crystal; symmetry; functional; result
PdAgAu2; P4/mmm, No. 123; ML-r2SCAN meta-GGA; ratio of bulk to shear moduli (K/G) 4.4
ZnAs(010) [Pbca] on top of ThO2(111) [Fm-3m]; -; ML-r2SCAN+rVV10; interfacial dipole 1.0 eV
La4Ni3Au; Fm-3m, No. 225; ML-r2SCAN meta-GGA; plasmonic quality factor −ε1/ε2 at 633 nm 0.1
NaZnPO4; P21/c; ML-r2SCAN meta-GGA; band-gap shift per unit pressure 52 meV/GPa